Neural-network predictions for real and hypothetical materials:

When the (1 1 1) face of Co2N in #60 is calculated with ML-DFT-r2SCAN, the surface energy σ is 1.37 J/m^2. When Si2GeAs4 in #113 is calculated with ML-r2SCAN+rVV10, the estimated bandgap energy is 0.11 eV. When ZrGeSe3S in #31 is calculated with ML-DFT-HSE06, the estimated bandgap energy is 1.02 eV. We ran ML-DFT-r2SCAN on the (10-14) surface of Mg2ReAl4F in R-3m and found that its surface energy σ is 0.87 J/m^2. When the Nb2O5(111) (B-type pentoxide type)–Ir(001) interface is calculated with ML-r2SCAN+rVV10 with HSE06 band edges, the ΦBn is 0.90 eV. We ran ML-DFT-r2SCAN on the PdW–HfO2 interface (remark: a learned potential made the glass; this method failed a lab check) and found that its effective work function is 4.29 eV. When Cs2CrCl5 in #123 is calculated with ML-r2SCAN+U+rVV10 (remark: without LO-TO splitting), the top zone-centre optical mode is 334 cm⁻¹. We ran ML-DFT-HSE06 on the (1 0 1) face of LaTaO4 in #57 (from the bulk band edges) and found that its ionisation energy is 6.75 eV. We ran ML-DFT-r2SCAN on Au and La on each other's sites in LaAu in Cmcm (charge: 0) and found that its formation energy of a close antisite pair is 3.20 eV. When Ir2Si on AlP(110) is calculated with ML-r2SCAN with HSE06 band edges (remark: this method failed a lab check), the ΦBn is 0.77 eV. We ran ML-DFT-r2SCAN on Y3SnN in #194 and found that its bulk resistivity at room temperature is 53 μΩ-cm. When a VRh3(100) (Pm-3m) contact to ZnFe2O4(110) (Fd-3m) is calculated with ML-r2SCAN+rVV10 with HSE06 band edges (remark: this method failed a lab check), the ΦBn is 0.98 eV. We ran ML-r2SCAN+rVV10 on Ag3Sn(100) (Pmmn)/GaSb(111)A (F-43m) (remark: this method failed a lab check) and found that its work of interfacial separation is 1.07 J/m^2. When the Rh3W–Al2O3 interface is calculated with ML-DFT-r2SCAN (remark: a learned potential made the glass; this method failed a lab check), the effective work function is 4.62 eV. We ran ML-r2SCAN with HSE06 band edges on Pt deposited on N-terminated diamond(100) (remark: this method failed a lab check) and found that its ΦBn is 3.24 eV. We ran ML-DFT-r2SCAN on paired Ga-on-Ir and Ir-on-Ga antisites in Ba20Ga5Ir7O44 in #6 (charge: 0) and found that its formation energy of a close antisite pair is -0.11 eV. When a H interstitial defect (H_i) in TeSe3 in #152 is calculated with an ML model of the study of a defect (r2SCAN+rVV10, against HSE06's band edges) (remark: further charges may be stable), the defect formation energy at mid-gap under the most favorable growth conditions is 1.50 eV. We ran ML-DFT-HSE06 on Cs2CaYbAs2 in #115 and found that its estimated bandgap energy is 1.64 eV. When monolayer TiS3 on NiSi2(110) is calculated with ML-r2SCAN+rVV10 with HSE06 band edges (remark: this method failed a lab check), the ΦBn is 0.23 eV. We ran ML-r2SCAN with HSE06 band edges on a N-on-S antisite defect (N_S) in C8H8N4O2S in #9 (at the chemical potential limit most favorable to the defect) (remark: further charges may be stable) and found that its energy of defect formation with the Fermi level at the gap centre is 1.66 eV. When the GeO2(100) (rutile structure)–Pd(111) interface is calculated with ML-r2SCAN+rVV10 with HSE06 band edges, the ΦBn is 0.00 eV. We ran ML-r2SCAN+rVV10 with HSE06 band edges on a TaMoN(001) (P4/nmm) contact to BeS(100) (F-43m), coincidence cell 2 (remark: this method failed a lab check) and found that its ΦBn is 1.40 eV. We ran ML-DFT-r2SCAN on SrGa2TiO6 in R3 and found that its hole effective mass mh* is 4.0 mₑ. When CaTi(AsO4)2 in #15 is calculated with ML-DFT-r2SCAN, the hole effective mass mh* is 3.9 mₑ.